Source of all values: a machine-learned model estimating the named method's output, not calculations or measurements. Some random noise has been added.

At the ML-estimated hybrid DFT (HSE06) level, the binding energy (positive if they attract) (between neutral defects) for Ni on In's site next to interstitial Co in zinc-blende InP (F-43m) is 1.2 eV.
In the case of a complex of a vacant Zn site and an Au-for-Zn substitution (Va<sub>Zn</sub>–Au<sub>Zn</sub>) in ZnTe, the E<sub>bind</sub> (positive = bound) for neutral defects from ML-estimated hybrid DFT (HSE06) is about -0.18 eV.
Within the ML-estimated hybrid DFT (HSE06) approximation, the E_b for neutral pair from neutral constituents (> 0 is attractive) for a nearest-neighbor Li_{i}–B_{Ga} pair in monoclinic InGaZnO4 (P2/m, atomically ordered alloy) takes the value 1.6 eV.
[ML-estimated hybrid DFT (HSE06)] The binding energy of the complex (neutral pair from neutral constituents, positive = bound) for the Ba-vacancy pair (Ba_Ti–V_Sr) in tetragonal STO (I4/mcm) is 1.6 eV.
Our ML-estimated hybrid DFT (HSE06) estimate of the pair binding energy for neutral defects (energy released on pairing) for Cl on O's site next to interstitial C in hexagonal La2O3 (P-3m1) is 2.19 eV.
